Values estimated by a neural network for real and hypothetical materials:

formula  space group  case  method  remark  result
CsSbCl4  P-1  -  ML-r2SCAN meta-GGA  -  clamped-ion dielectric permittivity ε(∞) 3.25
Ca5Ga2Ge  I4/mcm  -  ML-r2SCAN meta-GGA  -  estimated bandgap 0.00 eV
LaSbSeS glass (atomic ratio La:Sb:Se:S = 16:9:34:41)  -  -  ML-r2SCAN+rVV10  a learned potential made the glass  Young's modulus 24.8 GPa
NiFeO(AsO4)  Pnma  -  ML-HSE06 hybrid DFT  -  estimated bandgap 3.49 eV
AlGaN2 (000-1) contacted by VGe2  -  -  ML-r2SCAN meta-GGA  -  interfacial energy σ 2.01 J/m2
amorphous Si0.7Ca0.3O1.7 on InGaP2  -  -  ML-r2SCAN with hybrid band edges  a learned potential made the glass; this method failed a lab check  ΔEc (Si0.7Ca0.3O1.7 relative to InGaP2) 3.12 eV
AlAs1−xSbx (x = 0.125)–InAs1−xPx (x = 0.5625) heterointerface, pseudomorphic on In0.25Ga0.75As(001)  -  -  ML-HSE06+SOC  this method failed a lab check  ΔEc (InAs0.4375P0.5625 relative to AlAs0.875Sb0.125) -0.55 eV
K2TiSi6O15  Cc  Al(Ti)  ML-r2SCAN with HSE06 band edges  further charges may be stable  (−/0) thermodynamic transition level above the valence band edge 2.13 eV
amorphous SiO2/HfO2 with an oxide layer of 75% Gd and 25% Mo  -  -  ML-r2SCAN meta-GGA  a learned potential made the glass; this method failed a lab check; the HfO2 is largely crystalline  gate threshold voltage shift -0.335 V
TiP on O-terminated diamond(110)  -  -  ML-r2SCAN with HSE06 band edges  this method failed a lab check  n-type Schottky barrier 3.22 eV
crystalline Mo3Pd on amorphous HfSiO4 with 4.5 O/nm² between them  -  -  ML-r2SCAN meta-GGA  a learned potential made the glass  ideal work of separation with unrelaxed surfaces 1.47 J/m2
MgSiN2 (010) (Pna21) with a BaMg2P2 (0001) (P-3m1) overlayer  -  -  ML-r2SCAN+rVV10 with HSE06 band edges  -  ΔEv (BaMg2P2 relative to MgSiN2) 1.37 eV